Estimates for ideal, clean interfaces

Fm-3m NdSe(100) on Pcca BiGaO3(001) / ML-predicted r²SCAN+rVV10 (remark: this method failed a lab check: work of separation) / work of separation: 1.4 J/m²
Si(110) covered by HgIn(10$\bar{1}$4) / ML-predicted r²SCAN+rVV10 (remark: this method failed a lab check: work of separation) / work of separation: 1.76 J/m²
RuGa$_2$(010) covered by TiSi$_2$(001) (Fddd) / ML-predicted r²SCAN+rVV10 (remark: this method failed a lab check: work of separation) / work of separation: 3.68 J/m²
ScRh$_3$(100) covered by HgPo(100) / ML-predicted r²SCAN+rVV10 / work of separation: 2.81 J/m²
I4/mcm TiSb2(101) on P63/mmc Mg(10-10) / ML-predicted r²SCAN+rVV10 / work of separation: 1.37 J/m²
P4/mmm TiAl(001) on Im-3m Na(110) / ML-predicted r²SCAN+rVV10 / work of separation: 1.19 J/m²
Sc$_2$Te$_3$(001) covered by YPt$_3$(100) / ML-predicted r²SCAN+rVV10 (remark: this method failed a lab check: work of separation) / work of separation: 1.86 J/m²
RbN$_3$(001) covered by NiSb$_2$(101) / ML-predicted r²SCAN+rVV10 (remark: this method failed a lab check: work of separation) / work of separation: 0.47 J/m²
ZrNi$_3$(0001) covered by PdGe(101) / ML-predicted r²SCAN+rVV10 / work of separation: 3.41 J/m²
CuAu$_3$(111) covered by V$_2$GaC(0001) / ML-predicted r²SCAN+rVV10 / work of separation: 4.46 J/m²
Cu$_3$Au(111) deposited on S-terminated Ti$_2$SC(0001) / ML-predicted r²SCAN+rVV10 (remark: this method has passed no lab check, and failed one on pairs that react) / work of separation: 1.51 J/m²
Fm-3m Ir(100) on Pm-3m Ca3SnO(100) / ML-predicted r²SCAN+rVV10 (remark: this method failed a lab check: work of separation) / work of separation: 1.73 J/m²
NiCl$_2$(0001) covered by MgB$_7$(001) / ML-predicted r²SCAN+rVV10 / work of separation: 0.39 J/m²
Pt(111) covered by HoAs(100) / ML-predicted r²SCAN+rVV10 / work of separation: 2.89 J/m²
P6/mmm SrAg5(10-10) on I41/amd YSi2(103) / ML-predicted r²SCAN+rVV10 / work of separation: 1.47 J/m²
TaIr$_3$(111) covered by PdCoO$_2$(01$\bar{1}$2) / ML-predicted r²SCAN+rVV10 / work of separation: 2.91 J/m²